Estimated by a model fitted to DFT

Q: What does estimated r2SCAN give for H interstitial in NiSi2 (fluorite-type)?
A: The migration barrier is 0.64 eV.

Task: estimate the surrogate r2SCAN result for Cr(i) with charge +2 in AlN in P63mc (wurtzite).
Answer: energy barrier for diffusion (excluding formation) 2.33 eV

Task: estimate the ML-estimated HSE06 result for the 0 state of C(O) diffusing via V(O) in Sc2O3 (bixbyite).
Answer: migration energy 1.89 eV

Q: What does ML-estimated r2SCAN give for interstitial Mg diffusion in SiC in F-43m (3C, charge +2)?
A: The energy barrier for diffusion (excluding formation) is 2.55 eV.

Q: What does surrogate HSE06 give for Cr on interstitial sites in the +2 charge state in SnO2 in P42/mnm (rutile)?
A: The migration energy is 0.75 eV.

Task: estimate the estimated HSE06 result for interstitial Al diffusion in ZnS in F-43m (zinc-blende, charge -1).
Answer: rate-limiting migration barrier 1.09 eV

Task: estimate the ML-estimated HSE06 result for the interstitial Co atom, q = +3 in MgO in Fm-3m (rock-salt).
Answer: energy barrier for diffusion (excluding formation) 0.84 eV

Q: What does ML-predicted HSE06 give for W migration by the interstitial mechanism in GaP in F-43m (zinc-blende, charge +6)?
A: The migration energy is 2.64 eV.

Q: What does ML-HSE06 give for the interstitial S atom carrying total charge +1 in zinc-blende ZnTe?
A: The hopping barrier for long-range diffusion is 0.71 eV.

Task: estimate the estimated r2SCAN result for Na_i(+1) in YOF (rhombohedral).
Answer: migration barrier 1.89 eV

Task: estimate the ML-estimated r2SCAN result for Si-site Ag with an adjacent Si vacancy [+1] in Si (diamond-cubic).
Answer: migration barrier 1.46 eV

Task: estimate the ML-estimated r2SCAN result for mobile interstitial Fe with charge +3 in LiTaO3 (rhombohedral).
Answer: long-range migration barrier 1.91 eV

Task: estimate the ML-estimated r2SCAN result for Ru on interstitial sites, q = +2 in HfO2 (monoclinic).
Answer: rate-limiting migration barrier 3.81 eV

Task: estimate the ML-predicted r2SCAN result for Fe interstitial [+2] in Cu2O (cuprite).
Answer: migration barrier 0.62 eV

Task: estimate the ML-predicted HSE06 result for Ga migration by the interstitial mechanism in WSe2 in P63/mmc (bulk 2H, charge 0).
Answer: long-range migration barrier 1.37 eV

Q: What does surrogate HSE06 give for Sb_int(-1) in C (diamond-cubic)?
A: The migration barrier is 5.51 eV.